Values estimated by a neural network for materials that may not exist.

1. melt-quenched amorphous Si0.55Mg0.45Ox: an ML model of a learned potential density 2.55 g/cm³
2. amorphous Si70Mg18Ti12 oxide: an ML model of a learned potential density 2.41 g/cm³
3. melt-quenched amorphous Si–As–Sb–Te–Se (8 at.% Si, 29 at.% As, 7 at.% Sb, 10 at.% Te and 46 at.% Se): an ML model of a learned potential density 4.30 g/cm³
4. melt-quenched amorphous Ge–Se–S (24 at.% Ge, 29 at.% Se and 47 at.% S): an ML model of a learned potential density 2.92 g/cm³